{"compound": "Ca₂SnRuO₆", "space_group": "P2₁/c, no. 14", "system": "Ru interstitial (Ruᵢ), in the growth environment that most promotes this defect", "method": "ML-r²SCAN with HSE06 band edges", "remark": "further charges may be stable", "formation energy with Fermi level in mid gap [eV]": 5.39}
{"compound": "Hf₃ZnN₂", "space_group": "P6₃/mmc, no. 194", "method": "ML-r²SCAN", "bulk modulus [GPa]": 184}
{"compound": "Y₆CP₂Se₃", "space_group": "C2/m, no. 12", "system": "neutral vacant C site (VC), C-rich conditions", "method": "ML-r²SCAN", "formation energy [eV]": 2.47}
{"compound": "LaLuCu₂Ni₉Ru₇", "space_group": "P4mm, no. 99", "method": "ML-r²SCAN", "estimated band gap [eV]": 0.00}